# A fitted model's guesses for known or invented materials

Formula, Symmetry, Theory, Reflectance at 450 nm [%]
Ag2SbPSe4, Imma, ML-DFT (r2SCAN), 65.6
MgPd6In8, R-3, ML-DFT (r2SCAN), 55.1
Eu2Co12Ni10Pd3Pt12, I4/mmm, ML-DFT (r2SCAN), 61.1
Ca3La6MgTi3Si9, Fmmm, ML-DFT (r2SCAN), 45.4
UNiIn6, P4/mmm, ML-DFT (r2SCAN), 62.3
YSr2CaPd, P4/mmm, ML-DFT (r2SCAN), 48.9
ScRu4P2, P42/mnm, ML-DFT (r2SCAN), 58.3
Sr3Al8Tl4Au3, P3m1, ML-DFT (r2SCAN), 60.6
Sc2CuGe9, P4/mmm, ML-DFT (r2SCAN), 72.6
ScNFeIr, F-43m, ML-DFT (r2SCAN), 48.9
Ca6PdZn5, Cmmm, ML-DFT (r2SCAN), 49.3
LaCoW2C2, R3, ML-DFT (r2SCAN), 49.9